Surrogate-model predictions

At the ML-predicted HSE06 level, a beryllium atom at an interstitial site beside a Sn_Al substitution in θ-Al2O3 shows a binding energy evaluated at mid-gap of -1.13 eV.

At the ML-HSE06 level, Al substituting for Sc paired with Ga substituting for Sc in bixbyite Sc2O3 shows a binding energy (attraction positive) for Al_Sc(0) + Ga_Sc(0) → Al_Sc–Ga_Sc(0) of 0.15 eV.